# Estimates from a network trained on simulations for real and hypothetical materials (not calculations)

At the ML-HSE06 level, GeOSe (space group P2_1/c) shows a reflectance R (hν < E_g) of 0.123.
According to ML-r2SCAN+rVV10, Ge12H8Cl2BN4 (space group P2_1/c) has a 33 component of the elastic stiffness tensor in Voigt notation of 38 GPa.
At the ML-r2SCAN level, Ba6In14Sb4Pd3Pt9 (space group P21/m) shows a ρλ along the worst axis of 72 ×10⁻¹⁶ Ω m².
At the ML-r2SCAN+rVV10 shifted to the HSE06 gap level, RbKNa2Se2 (space group P4mm) shows an α_dir(589 nm) of 0.0 per μm.
According to ML-r2SCAN, Ti6BO14 (space group Pmc2_1) has a c-axis hole effective mass of 5.2 m_0.
According to ML-r2SCAN, Rb3Bi3O8F2 (space group Pnn2) has a m_dh* of 3.9 m_0.
According to ML-r2SCAN with HSE06 band edges, a substitutional Li impurity at the Zn site in ZnGeP2 (space group I-42d) (in the growth that favours it most) (remark: further charges may be stable) has a formation energy (charge 0, Fermi level at VBM) of 1.22 eV.
At the ML-r2SCAN level, NaMgF3 (space group P213) shows a F_vib including zero-point energy at 100 K of 50.5 meV/atom.